Estimates, from a fitted model

# ML-estimated bandgap [eV]; ML-estimated thermal conductivity [W/(m K)]; ML-estimated heat of formation [eV atom⁻¹]; ML-estimated mean atomic volume [Å³ per atom]
Cu$_{0.59}$Ga$_{0.5577}$In$_{0.0172}$Sn$_{0.42}$S$_2$: 1.62, 1.97, -0.66, 21
SmMn$_3$As$_3$: 0.51, 2.68, -0.74, 19.6
Nb$_9$O$_{26}$: 3.14, 3.86, -2.7, 13.7
LaIn$_2$GaAs$_4$: 0.61, 1.79, -0.61, 26
InP$_{0.92}$Sb$_{0.08}$: 1.17, 16.4, -0.33, 26
TlNb$_3$(TeO$_6$)$_2$: 3.24, 1.19, -2.1, 14.8
SrSiFeO$_4$: 3.10, 2.23, -2.9, 13.2
BaMgS$_2$: 3.83, 1.81, -2.1, 25